# Machine-learning estimates for materials that may not exist (not simulated directly)

compound, space group, method, largest thickness-shear coupling k² [%]
PdLi8O6, "P63cm, hexagonal", ML-r2SCAN meta-GGA, 0.2
AlInMgSe4, "I-4, tetragonal", ML-r2SCAN+rVV10 and r2SCAN, 2.4
NiLuSb, "F-43m, cubic", ML-r2SCAN meta-GGA, 0.9
SnCuNd3S7, "P63, hexagonal", ML-r2SCAN meta-GGA, 23.1